| formula | symmetry | case | functional | remark | result |
|---|---|---|---|---|---|
| tetragonal CdB2PbSe5 | P-42m, #111 | - | ML-r2SCAN+rVV10 | - | hole mass 0.7 mₑ |
| tetragonal barium trisulfide (100) surface | P-421m, #113 | from the bulk band edges | ML-HSE06 | - | ionisation energy 6.0 eV |
| rhombohedral Sc4ZnIn3 (0001) surface | R-3m, #166 | - | ML-r2SCAN | - | vacuum work function 3.6 eV |
| LaScO3/NaNbO3 heterojunction (substrate: SrTiO3(001)) | - | - | an ML model of a dielectric-dependent hybrid + SOC | this method failed a lab check | conduction-band edge of NaNbO3 above that of LaScO3 -3.0 eV |
| amorphous Ti49Si32La19 oxynitride with 34% N | - | - | an ML model of a learned potential | - | mass density 4.4 g cm⁻³ |
| 1L α-In2Se3 (tetrahedral In down) on a TiC(100) electrode | - | - | ML-r2SCAN+rVV10 | - | work of separation without relaxation 0.3 J m⁻² |
| Ag3Cu3P2S8 | P1 | Cr on Ag's site | an ML model of the study of a defect (r2SCAN, against HSE06's band edges) | further charges may be stable | defect formation enthalpy at mid-gap EF under the growth conditions most favourable to the defect 1.9 eV |
| LaTiSn | P4/nmm | neutral La vacancy, La-rich | ML-r2SCAN | - | formation energy 3.1 eV |
| film of Zr3Tl on a-Al2O3 | - | - | ML-r2SCAN | a learned potential made the glass; this method failed a lab check | effective work function (EWF) 3.8 eV |
| hexagonal Zr4Al3Zn3NiPt | P63/mmc, #194 | - | ML-r2SCAN | - | modulus of rigidity (G) 80 GPa |
| Si0.8Al0.2O1.051N0.566 glass | - | - | ML-r2SCAN | a learned potential made the glass | per-atom formation energy -2.2 eV/atom |
| wolframite-structured ZnWO4(010) with a CuAu(101) overlayer | - | - | ML-r2SCAN+rVV10 with HSE06 band edges | - | n-type Schottky barrier height 0.9 eV |
| Ca3InTe4 | Pm-3m | (110) surface | ML-r2SCAN | - | surface energy γ 0.4 J m⁻² |
| monoclinic YBi3Te6 | P21/m, #11 | - | ML-r2SCAN+D4 | - | ΔHf -0.6 eV/atom |
| tetragonal ScCoO2 | P4/nmm, #129 | - | ML-r2SCAN | - | modulus of rigidity (G) 71 GPa |
| Si0.53Mg0.47O1.19N0.227 glass | - | - | ML-r2SCAN+rVV10 | a learned potential made the glass | Young's modulus 115 GPa |
| NbSi2(0001) on Sn2S3(001) | - | - | ML-r2SCAN+rVV10 with HSE06 band edges | this method failed a lab check | n-type Schottky barrier height 0.5 eV |
| monoclinic Ga3ZrO6 | P21/c, #14 | - | ML-HSE06 | - | estimated band gap 3.9 eV |
| rhombohedral Mo2NbMn3 | R-3m, #166 | - | ML-r2SCAN | - | ΔHf 0.1 eV/atom |
| tetragonal Sr3Au2As4 | P4mm, #99 | - | ML-r2SCAN | - | estimated band gap 0.0 eV |
| amorphous Sc0.7Si0.3O1.2N0.3 on GaN | - | - | ML-r2SCAN with hybrid band edges | a learned potential made the glass; this method failed a lab check | conduction-band edge of Sc0.7Si0.3O1.2N0.3 above that of GaN 2.0 eV |
| orthorhombic Sr2Al2O5 | Ima2, #46 | Sr-site Ba, growth conditions most conducive to defect formation | ML-r2SCAN with HSE06 band edges | further charges may be stable | defect formation energy at mid-gap 0.4 eV |
| monoclinic K2Pu4S7 | C2/c, #15 | - | ML-r2SCAN+rVV10 | - | ΔHf -2.0 eV/atom |
| monoclinic K2Lu2CuB3TeO13 | P21/c, #14 | - | ML-r2SCAN | - | hole mass 12 mₑ |
| cubic LaMn2Ga | Fm-3m, #225 | Mn_La–La_Mn double antisite, charge: 0 | ML-r2SCAN | - | ΔE for site exchange of a nearby atom pair 1.1 eV |
| trigonal Cu2ScAlO4 | P312, #149 | interstitial H atom | an ML model of the study of a defect (r2SCAN, against HSE06's band edges, with one trapped carrier's self-interaction removed) | further charges may be stable | defect formation enthalpy at mid-gap EF under the growth conditions most favourable to the defect 1.6 eV |
| Al0.5625In0.4375As/Al0.1875Ga0.8125As0.125Sb0.875 heterojunction (substrate: AlP(110)) | - | - | ML-HSE06 + SOC | this method failed a lab check | conduction-band edge of Al0.1875Ga0.8125As0.125Sb0.875 above that of In0.4375Al0.5625As 0.0 eV |
| β-In0.5Al0.5GaO3/β-In0.25Al0.75GaO3 heterojunction (substrate: β-In0.5Ga1.5O3(001)) | - | - | an ML model of a dielectric-dependent hybrid + SOC | this method failed a lab check | valence-band edge of β-Al0.5In0.5GaO3 above that of β-Al0.75In0.25GaO3 0.2 eV |
| monoclinic BaSrSnGeTe6 | C2/m, #12 | - | ML-r2SCAN+rVV10 | - | electron effective mass 0.4 mₑ |
| orthorhombic MgTcO3 | Pnma, #62 | - | ML-r2SCAN and HSE06 | - | electronic dielectric constant 5.9 |
| monoclinic Cd2CeOsO6 | P21/c, #14 | - | ML-r2SCAN | - | modulus of rigidity (G) 53 GPa |
| monoclinic Mg2ReN3 | C2/m, #12 | - | ML-PBEsol | - | room-temperature resistivity 86 μΩ cm |